Estimates for ideal, clean interfaces

Calculations on Pt3Sn(111) on SiC(10−10) (4H structure) with surrogate r2SCAN+rVV10 (remark: this method failed its lab check) yield a work of separation of 3.42 J/m². With surrogate r2SCAN+rVV10, we obtain for hexagonal WC(10-10) on top of tetragonal CoPt(001) a work of separation of 5.02 J/m². Calculations on I41/amd Sn(100) on Pbcn W2C(010) with surrogate r2SCAN+rVV10 yield a work of separation of 2.83 J/m². Calculations on rock-salt TbTe(100) on top of cubic Ge(110) with surrogate r2SCAN+rVV10 (remark: this method failed a lab check: work of separation) yield a work of separation of 1.18 J/m². Calculations on half-Heusler TmNiSb(110) on top of orthorhombic Ta3N5(023) with surrogate r2SCAN+rVV10 yield a work of separation of 1.83 J/m². Calculations on C15 YRh2(111) on top of trigonal TiS2(0001) with surrogate r2SCAN+rVV10 (remark: this method failed a lab check: work of separation) yield a work of separation of 2.34 J/m². With surrogate r2SCAN+rVV10, we obtain for scheelite-type CaZnF4(001) on top of hexagonal CdSe(11-20) a work of separation of 0.48 J/m². Calculations on hexagonal Re(0001) on top of CsCl-type YbPd(111) with surrogate r2SCAN+rVV10 yield a work of separation of 3.2 J/m². With surrogate r2SCAN+rVV10, we obtain for I-42d MgGeP2(001) on C2/c Li3TaO4(001) a work of separation of 0.78 J/m². Calculations on tetragonal Co2B(211) on top of cubic YbHg(100) with surrogate r2SCAN+rVV10 yield a work of separation of 3.21 J/m². Calculations on cubic YH2(111) on top of tetragonal CuAl2(110) with surrogate r2SCAN+rVV10 yield a work of separation of 1.64 J/m². With surrogate r2SCAN+rVV10, we obtain for α2-Ti3Al(0001) on top of tetragonal LuPO4(110) (remark: this method failed a lab check: work of separation) a work of separation of 1.76 J/m². Calculations on P4/mbm YB4(100) on Pm-3n V3Sb(111) with surrogate r2SCAN+rVV10 yield a work of separation of 3.12 J/m². Calculations on orthorhombic Mo2C(010) on top of cubic LuPd(110) with surrogate r2SCAN+rVV10 yield a work of separation of 3.38 J/m². With surrogate r2SCAN+rVV10, we obtain for In(101) on top of HfSi2(101) (remark: this method has passed no lab check, and failed one on pairs that react) a work of separation of 1.47 J/m². Calculations on La(111) on top of YB6(111) with surrogate r2SCAN+rVV10 (remark: this method has passed no lab check, and failed one on pairs that react) yield a work of separation of 2.06 J/m². With surrogate r2SCAN+rVV10, we obtain for Cu(001) on top of CaO(001) (remark: this method failed a lab check: a work of adhesion's change between two substrates) a work of separation of 0.89 J/m². With surrogate r2SCAN+rVV10, we obtain for Os(0001) on O-ended PtCoO2(0001) (delafossite structure) (remark: this method has passed no lab check, and failed one on pairs that react) a work of separation of 3.31 J/m². Calculations on P63/mmc Sr(0001) on I-42d CaGeN2(001) with surrogate r2SCAN+rVV10 (remark: this method failed a lab check: work of separation) yield a work of separation of 1.89 J/m². Calculations on Pm-3m YMg(111) on P42/mnm TaO2(110) with surrogate r2SCAN+rVV10 yield a work of separation of 2.31 J/m². With surrogate r2SCAN+rVV10, we obtain for Cd(0001) on top of WO2(100) (remark: this method has passed no lab check, and failed one on pairs that react) a work of separation of 0.77 J/m². Calculations on cubic BaZrO3(100) on top of orthorhombic CaNb2O4(100) with surrogate r2SCAN+rVV10 yield a work of separation of 1.29 J/m². Calculations on hexagonal Cd(0001) on top of trigonal BaZnO2(10-10) with surrogate r2SCAN+rVV10 (remark: this method failed a lab check: work of separation) yield a work of separation of 0.79 J/m². With surrogate r2SCAN+rVV10, we obtain for Pnma TiSi(210) on P213 CoSi(100) a work of separation of 3.08 J/m². With surrogate r2SCAN+rVV10, we obtain for hexagonal NiSb(0001) on top of orthorhombic Cs2Se3(110) (remark: this method failed a lab check: work of separation) a work of separation of 1.21 J/m². With surrogate r2SCAN+rVV10, we obtain for Pm-3m Ni3Ge(100) on I4/mcm Mo5Si3(110) a work of separation of 5.25 J/m². With surrogate r2SCAN+rVV10, we obtain for Fm-3m NiSi2(111) on Pnma Ni2Si(001) a work of separation of 2.92 J/m². With surrogate r2SCAN+rVV10, we obtain for rhombohedral B13C2(0001) on top of rhombohedral Y2C(0001) a work of separation of 3.74 J/m². With surrogate r2SCAN+rVV10, we obtain for tetragonal CuAl2(101) on top of monoclinic NbSb2(10-1) a work of separation of 1.43 J/m². With surrogate r2SCAN+rVV10, we obtain for rhombohedral Pt3Te4(0001) on top of zinc-blende BeTe(110) (remark: this method failed a lab check: work of separation) a work of separation of 0.24 J/m². With surrogate r2SCAN+rVV10, we obtain for P-3m1 TiSe2(0001) on Fdd2 Ag2O3(010) (remark: this method failed a lab check: work of separation) a work of separation of 0.79 J/m². With surrogate r2SCAN+rVV10, we obtain for hexagonal MoN(10-10) on top of orthorhombic CaZrO3(010) (remark: this method failed a lab check: work of separation) a work of separation of 2.63 J/m².